{"formula": "amorphous Zr72Sc28 oxide", "xc": "ML-r2SCAN meta-GGA", "remark": "a learned potential made the glass", "ε(0)": 23.3}
{"formula": "ordered Ba0.25Sr0.75CaSn", "sg": "P-4m2", "case": "temperature: 300", "xc": "ML-r2SCAN meta-GGA", "average LTC at 300 K excluding isotope scattering, from r2SCAN Boltzmann transport calculations [W m-1 K-1]": 1.58}
{"formula": "BaSr7Gd16O32", "sg": "Cccm", "xc": "ML-r2SCAN, quasi-harmonic to first order", "r²SCAN orientation-averaged coefficient of linear thermal expansion at 300 K [×10⁻⁶ K⁻¹]": 8.0}
{"formula": "FrPPaS3", "sg": "P31m", "xc": "ML-r2SCAN+rVV10", "hole effective mass mp* [mₑ]": 15.0}